Surrogate-model predictions

formula; symmetry; system; method; remark; result
tetragonal rutile SnO2; -; complex of substitutional carbon on the oxygen site and substitutional titanium on the tin site; ML-estimated HSE06; -; pair binding energy for C_O (q = +6) + Ti_Sn (q = 0) → (C_O-Ti_Sn) (q = +6) (energy released on pairing) 1.15 eV
3C-SiC; F-43m, #216; F_i migration, singly positive; ML-predicted r²SCAN; -; migration barrier 2.24 eV
alpha-SnO; P4/nmm; C on O's site next to Na on Sn's site; ML-estimated HSE06; shallow levels aren't counted; (3+/-) CTL above the VBM 0.59 eV
bixbyite In2O3; Ia-3, #206; complex of a copper interstitial and a hydrogen interstitial; ML-estimated HSE06; -; pair binding energy for Cu_i (q = +2) + H_i (q = +1) → (Cu_i-H_i) (q = +3) (energy released on pairing) -0.56 eV
zircon-type HfSiO4; I4_1/amd, #141; vacancy-mediated selenium diffusion on the oxygen sublattice, net charge 0; ML-estimated r²SCAN; -; migration barrier 4.33 eV
BAs; F-43m; Hf migration by the vacancy mechanism, zinc-blende, on B's site, paired with a vacancy of B, charge 0; estimated r²SCAN; -; migration barrier 4 eV
anatase (TiO2); -; complex of substitutional scandium on the titanium site and a sodium interstitial; ML-estimated HSE06; -; pair binding energy for Sc_Ti (q = 0) + Na_i (q = +1) → (Sc_Ti-Na_i) (q = +1) (energy released on pairing) 0.04 eV
m-HfO2; -; complex of substitutional titanium on the hafnium site and a hydrogen interstitial; ML-HSE06; -; pair binding energy for neutral pair from neutral constituents (energy released on pairing) 2.28 eV
wurtzite GaN; P63mc; Lu on Ga's site next to interstitial Li; ML-estimated HSE06; -; pair binding energy for Lu_Ga (q = 0) + Li_i (q = +1) → (Lu_Ga-Li_i) (q = +1) (energy released on pairing) 0.1 eV
C; Fd-3m, #227; complex of substitutional gallium and substitutional tin; ML-predicted HSE06; -; pair binding energy for Ga_C (q = -1) + Sn_C (q = 0) → (Ga_C-Sn_C) (q = -1) (energy released on pairing) -2.42 eV
garnet Y3Al5O12; Ia-3d, #230; B_i migration, singly negative; estimated r²SCAN; -; migration barrier 1.32 eV
C-type Sc2O3; -; complex of substitutional beryllium on the scandium site and substitutional rhenium on the scandium site; ML-predicted HSE06; -; pair binding energy for Be_Sc (q = -1) + Re_Sc (q = +1) → (Be_Sc-Re_Sc) (q = 0) (energy released on pairing) 0.58 eV
HfZrO4; Pc, #7; complex of substitutional silicon on the zirconium site and substitutional tantalum on the hafnium site, ordered alloy phase; ML-estimated HSE06; -; pair binding energy for Si_Zr (q = -1) + Ta_Hf (q = 0) → (Si_Zr-Ta_Hf) (q = -1) (energy released on pairing) 0.37 eV
monoclinic ZrO2; P2_1/c, #14; complex of substitutional hafnium on the zirconium site and substitutional phosphorus on the oxygen site; ML-predicted HSE06; -; pair binding energy for Hf_Zr (q = 0) + P_O (q = +5) → (Hf_Zr-P_O) (q = +5) (energy released on pairing) 0.1 eV
CaF2; Fm-3m; Re on Ca's site next to interstitial N; surrogate HSE06; -; pair binding energy for Re_Ca (q = 0) + N_i (q = -1) → (Re_Ca-N_i) (q = -1) (energy released on pairing) 1.08 eV
α-Ge; -; complex of substitutional calcium and a fluorine interstitial; estimated HSE06; -; pair binding energy for neutral pair from neutral constituents (energy released on pairing) 1.19 eV
diamond-cubic Si; Fd-3m, #227; Mn_i migration, doubly positive; ML-r²SCAN; -; migration barrier 0.74 eV
α-quartz SiO2; P3221; interstitial F next to interstitial N; ML-estimated HSE06; -; pair binding energy for neutral pair from neutral constituents (energy released on pairing) 3.17 eV
YOF; R-3m; Br migration by the interstitial mechanism, rhombohedral, charge +1; surrogate r²SCAN; -; migration barrier 1.28 eV
zincblende GaAs; F-43m, #216; complex of substitutional molybdenum on the gallium site and substitutional sulfur on the arsenic site; estimated HSE06; shallow levels aren't counted; (+/0) CTL below the CBM 0.63 eV
rhombohedral LaAlO3; R-3c, #167; Pt_i migration, net charge 0; estimated r²SCAN; -; migration barrier 1.61 eV
zinc-blende GaSb; F-43m; C on Ga's site next to Si on Sb's site; ML-HSE06; -; pair binding energy for neutral pair from neutral constituents (energy released on pairing) 1.04 eV
β-Ga2O3; -; complex of a fluorine interstitial and a lithium interstitial; ML-predicted HSE06; shallow levels aren't counted; (2+/+) CTL above the VBM 0.21 eV
zinc-blende InP; F-43m; F on P's site next to Li on In's site; surrogate HSE06; -; pair binding energy for F_P (q = +2) + Li_In (q = -2) → (F_P-Li_In) (q = 0) (energy released on pairing) 2.07 eV